Task: estimate the ML-r2SCAN+rVV10 result for bismuth oxyiodide monolayer on a titanium(10-11) electrode.
Answer: unrelaxed work of separation 1.4 J/m²

Q: What does ML-r2SCAN+rVV10 give for phosphorene monolayer on an aluminum(100) electrode?
A: The unrelaxed work of separation is 0.7 J/m².

Task: estimate the ML-r2SCAN+rVV10 result for monolayer WS2 on NiSi2(111).
Answer: unrelaxed work of separation 0.3 J/m²

Task: estimate the ML-r2SCAN+rVV10 result for palladium disulfide monolayer on a cobalt(0001) electrode.
Answer: unrelaxed work of separation 2.2 J/m²

Task: estimate the ML-r2SCAN+rVV10 result for tin monosulfide monolayer on a rhodium(111) electrode.
Answer: unrelaxed work of separation 2.0 J/m²

Q: What does ML-r2SCAN+rVV10 give for monolayer ZrS3 on PdBi2?
A: The unrelaxed work of separation is 0.4 J/m².

Task: estimate the ML-r2SCAN+rVV10 result for germanium selenide monolayer on a graphite electrode.
Answer: unrelaxed work of separation 0.4 J/m²

Task: estimate the ML-r2SCAN+rVV10 result for platinum ditelluride monolayer on a ruthenium(0001) electrode.
Answer: unrelaxed work of separation 1.9 J/m²

Q: What does ML-r2SCAN+rVV10 give for palladium disulfide monolayer on a tantalum nitride (100) electrode?
A: The unrelaxed work of separation is 3.9 J/m².

Task: estimate the ML-r2SCAN+rVV10 result for tin selenide monolayer on a tin(100) electrode.
Answer: unrelaxed work of separation 0.6 J/m²

Q: What does ML-r2SCAN+rVV10 give for tin diselenide monolayer on a ruthenium(0001) electrode?
A: The unrelaxed work of separation is 5.2 J/m².

Q: What does ML-r2SCAN+rVV10 give for molybdenum ditelluride monolayer on a nickel disilicide (111) electrode?
A: The unrelaxed work of separation is 0.4 J/m².

Task: estimate the ML-r2SCAN+rVV10 result for monolayer PdSe2 on Nb2CS2.
Answer: unrelaxed work of separation 0.3 J/m²

Task: estimate the ML-r2SCAN+rVV10 result for palladium diselenide monolayer on a titanium diselenide electrode.
Answer: unrelaxed work of separation 0.3 J/m²

Task: estimate the ML-r2SCAN+rVV10 result for monolayer arsenene on Pb(111).
Answer: unrelaxed work of separation 0.4 J/m²

Task: estimate the ML-r2SCAN+rVV10 result for phosphorene monolayer on a titanium diselenide electrode.
Answer: unrelaxed work of separation 0.3 J/m²

Q: What does ML-r2SCAN+rVV10 give for monolayer PdSe2 on Ni(100)?
A: The unrelaxed work of separation is 3.4 J/m².

Task: estimate the ML-r2SCAN+rVV10 result for WSSe monolayer (Se side down) on a Td-WTe$_2$ electrode.
Answer: unrelaxed work of separation 0.3 J/m²

Task: estimate the ML-r2SCAN+rVV10 result for platinum ditelluride monolayer on a chromium(110) electrode.
Answer: unrelaxed work of separation 2.0 J/m²

Q: What does ML-r2SCAN+rVV10 give for molybdenum ditelluride monolayer on a silver(110) electrode?
A: The unrelaxed work of separation is 0.8 J/m².

Q: What does ML-r2SCAN+rVV10 give for germanium monosulfide monolayer on a Cu$_3$Au(111) electrode?
A: The unrelaxed work of separation is 1.0 J/m².

Task: estimate the ML-r2SCAN+rVV10 result for molybdenum diselenide monolayer on a platinum(111) electrode.
Answer: unrelaxed work of separation 1.1 J/m²

Q: What does ML-r2SCAN+rVV10 give for monolayer WSe2 on RuO2(110)?
A: The unrelaxed work of separation is 0.4 J/m².

Task: estimate the ML-r2SCAN+rVV10 result for arsenene monolayer on a cobalt(10-10) electrode.
Answer: unrelaxed work of separation 2.0 J/m²